Surrogate-model predictions for materials that may not exist (not calculations).

According to ML-DFT-HSE06, Np_K in K2PaNpN4 (space group P2/m) (remark: further charges may be stable) has a donor level (+1/0) above E_v of 1.89 eV.